Estimates, from a fitted model

ML-estimated hardness [GPa]:
Na0.99K2.01In2Ag: 1.15
Te0.95W0.05O2: 3.65
Al0.05B5.95O: 34.0
Y0.9Lu0.1MnO3: 14.0
Sr3AlCdGeSb5: 2.97
MgMn3: 4.91
Ga5Rh3O12: 14.3
As2Cu2S6Sn: 1.55
FeMnNiRhV: 2.67
Ti0.24V0.17Zr0.17Mn0.17Co0.153Ni0.017Fe0.08: 6.7
GaSiW: 8.8
Mg0.92Pb0.08: 1.39
AgFeHf: 4.98
NbP2: 11.4
Hf0.6Sn0.4B2O5: 10.4
Fe2HgSe3: 1.27
TlSiAgSe3: 1.24
Pm-3m ScRu3: 3.02
Ba4Br2O13Ti2: 4.88
Cu12KO15: 5.7
W2N: 15.8
Rb2CaSO4: 2.17
La1.7Tb0.3Pb2O7 (Fd-3m, no. 227): 7.6
Sr2.92Ca0.08B2O6: 5.1
ErRe2 (P6_3/mmc, no. 194): 8.4
Ni6Sn5: 5.9
CuH6O7Se: 2.26
FeMg4: 2.12
Cu0.05As1.9Te2.726S0.174: 1.14
P-1 CuNiGeBr4O: 2.00
FeMnNiPd: 2.74
Ti0.8Zr0.2B2: 25.5